Machine-learning estimates, not calculations

ML-predicted HSE06 gives Fe substituting for Hf with Zn substituting for Zr as its nearest neighbour in Hf0.5Zr0.5O2 in hafnia's polar orthorhombic form, with Hf and Zr in alternate (001) planes an energy released by the reaction Fe_Hf(-3) + Zn_Zr(-2) → Fe_Hf–Zn_Zr(-5) of -0.58 eV.

ML-estimated HSE06 gives the Lu_Al-P_O complex in α-Al2O3 (remark: shallow levels aren't counted) a location of ε(+4/+3) above the valence band edge of 0.96 eV.

estimated HSE06 predicts that the nearest-neighbour pair of the F_O substitutional defect and the Ti_Y substitutional defect in cubic Y2O3 (Ia-3) has a reaction energy gain for F_O(+1) + Ti_Y(+1) → F_O–Ti_Y(+2) of 0.05 eV.

estimated HSE06 gives the nearest-neighbour pair of an interstitial Cu atom and Si on the Ge sublattice in diamond-cubic Ge a binding energy (Fermi level at the valence band's top) of 0.04 eV.

ML-predicted HSE06 gives substitutional Lu on the Zn sublattice paired with Y at a Zn site in zinc-blende ZnS (remark: shallow levels aren't counted) a thermodynamic +2/0 level above the valence band of 2.71 eV.

ML-estimated HSE06 predicts that a defect pair of a vanadium interstitial defect and lanthanum on the silicon site in zircon (ZrSiO4) has an association energy for La_Si⁻ + vanadium_i⁰ -> (La_Si–vanadium_i)⁻ (positive if bound) of 0.58 eV.

ML-estimated HSE06 predicts that Lu on C's site next to Te on C's site in 4H-SiC has an energy lowering upon pairing, Lu_C(-1) + Te_C(0) → Lu_C–Te_C(-1) of 0.51 eV.

surrogate r2SCAN predicts that O-site P with an adjacent O vacancy [+1] in bixbyite In2O3 has a long-range migration barrier of 2.16 eV.

ML-HSE06 gives a nearest-neighbor pair of an extra, interstitial iron atom and a fluorine atom at an interstitial site in diamond cubic Si (Fd-3m) an energy lowering upon pairing, F_i(+1) + Fe_i(0) → F_i–Fe_i(+1) of 0.45 eV.

ML-predicted HSE06 gives a nearest-neighbor pair of a nitrogen interstitial and a carbon interstitial in alpha-quartz SiO2 (P3221) (remark: shallow levels aren't counted) a transition level above valence band (+2/+1) of 0.25 eV.

estimated r2SCAN gives Mn interstitial in charge state +3 in GaP (zinc-blende) a migration energy of 1.12 eV.

ML-estimated HSE06 predicts that a complex of a C_O substitution and C replacing a Sc atom in cubic Sc2O3 (Ia-3) has a binding energy with pair and constituents neutral of 4.75 eV.

ML-HSE06 gives the 1NN complex of a single C atom replacing B with one Cl atom in place of a host As atom in zinc-blende BAs a pair binding energy for a Fermi level at mid-gap of 0.96 eV.

ML-predicted HSE06 gives a Sc_Al substitution beside In replacing an Al atom in wurtzite AlN (P63mc) a binding energy for all-neutral constituents of -0.04 eV.

surrogate HSE06 gives a single Sn atom replacing Sr directly beside Cl substituting for O in tetragonal SrTiO3 an energy gain upon Cl_O(+1) + Sn_Sr(0) → Cl_O–Sn_Sr(+1) of 0.14 eV.

ML-HSE06 predicts that a missing N atom next to a Ga interstitial in wurtzite GaN (remark: shallow levels aren't counted) has an energy of the +3/+2 transition above the valence band top of 1.19 eV.

ML-HSE06 predicts that the +1 state of the interstitial Co atom in rutile TiO2 has a migration barrier of 0.89 eV.

surrogate r2SCAN gives Br(i), q = +3 in quartz-type GeO2 a migration barrier of 1.21 eV.

estimated HSE06 predicts that As on In's site next to interstitial Mn in cubic InP (F-43m) (remark: shallow levels aren't counted) has a ε(+2/+1) above the valence band maximum of 0.38 eV.

ML-predicted HSE06 gives tin migration by the interstitial mechanism in ZnSe (F-43m) (zinc-blende, charge 0) a migration energy of 0.75 eV.

ML-estimated HSE06 gives the P_O-Se_O complex in MgO (Fm-3m) (remark: shallow levels aren't counted) a thermodynamic +2/+1 level above the valence band of 1.51 eV.

surrogate HSE06 predicts that a Cu interstitial beside an O vacancy in rutile SnO2 (P42/mnm) (remark: shallow levels aren't counted) has a location of ε(+4/+3) above the valence band edge of 0.68 eV.

estimated r2SCAN predicts that Ta on interstitial sites in the +2 charge state in GaAs (F-43m) (zinc-blende) has a migration barrier of 1.92 eV.

surrogate HSE06 gives Hf on Si's site next to Te on N's site in β-Si3N4 (P63/m) (remark: shallow levels aren't counted) a location of ε(+1/0) above the valence band edge of 3.62 eV.